Throughout this document, values are a machine-learned model's estimates of what the named functional would produce, not calculations or measurements. Some random noise has been added.

The estimated HSE06 prediction for the interstitial-to-cluster binding energy of the Zn interstitial attached to a complex of one vacancy and two Ga on adjoining lattice sites in Ge (remark: all defects neutral) is 4.09 eV.
The value we adopt for the estimated HSE06 E_b (positive = bound) for neutral pair from neutral constituents of a zirconium–manganese defect pair (Zr_i–Mn_Ge) in zinc-blende Si0.5Ge0.5 (F-43m, an ordered alloy) is about 2.7 eV.
If estimated HSE06 is used for a single C interstitial attached to the dopant-decorated vacancy Ga2V in diamond cubic Si (Fd-3m), the resulting capture energy (drop in energy on adding one neutral interstitial to the neutral cluster) is about 5.55 eV.
Note on one Pt atom in an interstitial position held at a vacancy whose nearest neighbours include one Zn in Si-I: attachment energy (one extra neutral interstitial joining a neutral cluster, positive if bound) with estimated HSE06 is about 4.42 eV.
With the estimated HSE06 functional, the Eb (positive = bound) for neutral defects for the vacancy–Sc complex (Vac_Si–Sc_Ge) in zinc-blende Si0.5Ge0.5 (ordered alloy structure) works out to 3.42 eV.
In the estimated HSE06 description of the Cu_i–Co_i complex in diamond-cubic germanium, the Eb (positive means attraction) for neutral pair from neutral constituents is 0.7 eV.
Estimated HSE06 | a cluster of three N and one Te substituted next to a vacancy in diamond cubic Si (Fd-3m) (remark: all defects neutral) | total cluster binding energy | about 10.90 eV
Next is a defect pair of a substitutional Bi impurity and a substitutional B impurity in α-germanium, where estimated HSE06 puts the association energy (neutral defects, positive means attraction) at 1.4 eV.
The estimated HSE06 number for the incremental binding energy (separate cluster and interstitial minus the combined complex, all neutral) of the defect in diamond-cubic Ge (Fd-3m) made by adding an extra Ta atom between lattice sites to the vacancy-dopant cluster SeV is about 2.92 eV.
If you need the pair binding energy for neutral defects (positive means attraction) for Na on Ge's site next to vanadium on Ge's site in zinc-blende SiGe (F-43m, an ordered alloy), estimated HSE06 gives about 1.5 eV.
Within the estimated HSE06 approximation, the neutral-interstitial binding energy for a vacancy with four Sb on neighbouring lattice sites in Ge after capturing an extra H atom between lattice sites takes the value 0.8 eV.
With estimated HSE06, the interstitial detachment energy (cost of moving the added interstitial far from the cluster, all species neutral) for the defect in diamond-cubic Ge (Fd3̄m) made by adding Nb at an interstitial site to the vacancy-centred GaV cluster is about 2.6 eV.
The predicted interstitial binding energy (relative to the existing neutral cluster and a distant neutral interstitial, positive if bound) for the defect in silicon made by adding an interstitial Cu atom to the dopant-decorated vacancy In2V, using estimated HSE06, is about 2.3 eV.
Entry for substitutional sulfur adjacent to substitutional ruthenium in Si: estimated HSE06 E_bind (energy cost of separating the pair) for neutral defects = 2.1 eV.
Note on $\mathrm{Hf_{i}}$-$\mathrm{Ga_{Ge}}$ in α-Ge: binding energy (neutral pair from neutral constituents, energy cost of separating the pair) with estimated HSE06 is about 0.7 eV.
The estimated HSE06 result for the E<sub>bind</sub> (neutral defects, energy released on pairing) of Br on Ge's site next to interstitial B in zinc-blende SiGe (F-43m, an ordered alloy) is 3.12 eV.
The estimated HSE06 result for the attachment energy (one extra neutral interstitial joining a neutral cluster, positive if bound) of a cluster of four S substituted next to a vacancy in diamond cubic Si (Fd-3m) with interstitial Hf attached is 1.74 eV.
If estimated HSE06 is used for a Cu interstitial complexed with Mn substituting for Si (Cu_i–Mn_Si) in zinc blende Si0.5Ge0.5 (ordered alloy), the resulting binding energy (positive if they attract) (between neutral defects) is 1.8 eV.
